Approximate values from a learned model for possibly hypothetical materials (not calculations).

When FeV(Nb2O7)2 (space group P1) is calculated with ML-r2SCAN+U, the distance to the next conduction band of its spin is 0.04 eV.